1. triclinic IrZn16Sn15As24N8 (P1): ML-r²SCAN rigidity modulus 38.1 GPa
2. AlxGa1−xAs (x = 0.25)/GaAs1−xPx (x = 0.0625) heterostructure grown on Ge(110): ML-HSE06 + spin-orbit coupling (remark: this method failed a lab check) band offset VBM(Al0.25Ga0.75As) − VBM(GaAs0.9375P0.0625) -0.12 eV
3. GaAs1−xSbx (x = 0.125)/GaAs1−xPx (x = 0.25) heterostructure grown on InAs(001): ML-HSE06 + spin-orbit coupling (remark: this method failed a lab check) band offset CBM(GaAs0.75P0.25) − CBM(GaAs0.875Sb0.125) 0.13 eV
4. (21-31)-oriented rhombohedral LaTmO2 surface (R-3m): ML-r²SCAN work function Φ 2.60 eV
5. amorphous Si59Ba26Y15 oxynitride with 39% N: ML-r²SCAN (remark: a learned potential made the glass) ε(0) 11.5
6. (3 1 -1)-oriented monoclinic Fe10Mn surface (C2/m): ML-r²SCAN work function Φ 4.24 eV
7. (1 0 1)-oriented tetragonal K2UGeO6 surface (P42/m): ML-r²SCAN valence band maximum below the vacuum level 5.28 eV
8. cubic ordered AlSb0.125As0.875 (F-43m), As and Sb on each other's sites, charge: 0: ML-r²SCAN+rVV10 site-exchange energy for two neighboring atoms -0.32 eV
9. crystalline Mo3AlC4/a-ZrO2 interface: ML-r²SCAN (remark: a learned potential made the glass) work of adhesion Wad for rigid separation 2.30 J m-2
10. NiGeN2 (Pna21), carriers: electrons: ML-HSE06 with spin-orbit coupling where it matters, over all directions CBM effective mass 1.53 mₑ
11. cubic K3Bi2V3O12 (Ia-3d), neutral O vacancy defect, in the oxygen-rich limit: ML-r²SCAN energy of formation 4.61 eV
12. TiCrMnC (P4/nmm), (111) surface: ML-PBEsol work function Φ 4.33 eV